Surrogate-model predictions

Within ML-predicted HSE06 hybrid DFT, $\mathrm{Cl_{O}}$-$\mathrm{Sb_{Zr}}$ in monoclinic zirconium(IV) oxide [P2$_{1}$/c] (remark: shallow levels aren't counted) is found to have a (−1/−2) CTL above the VBM of 5.01 eV.

Cu on Ga's site next to S on O's site in beta-Ga2O3 [C2/m] was studied in ML-estimated HSE06 hybrid DFT (remark: shallow levels aren't counted), where its (+4/+2) CTL above the VBM equals 1.58 eV.

Within ML-HSE06 hybrid DFT, $\mathrm{As_{Hf}}$-$\mathrm{Lu_{Hf}}$ in monoclinic hafnium(IV) oxide (remark: shallow levels aren't counted) is found to have a (+1/0) CTL above the VBM of 0.47 eV.

B on C's site next to Ta on C's site in 4H-SiC [P63mc] was studied in estimated HSE06 hybrid DFT (remark: shallow levels aren't counted), where its (0/−1) CTL above the VBM equals 3.08 eV.

Within estimated HSE06 hybrid DFT, $\mathrm{Cu_{Zr}}$-$\mathrm{N_{i}}$ in monoclinic ordered Hf$_{0.5}$Zr$_{0.5}$O$_{2}$ [Pc] (an ordered alloy) (remark: shallow levels aren't counted) is found to have a (−3/−4) CTL above the VBM of 3.51 eV.

Within estimated HSE06 hybrid DFT, $\mathrm{F_{O}}$-$\mathrm{Li_{Al}}$ in α-aluminum(III) oxide (remark: shallow levels aren't counted) is found to have a (+2/+1) CTL above the VBM of 0.31 eV.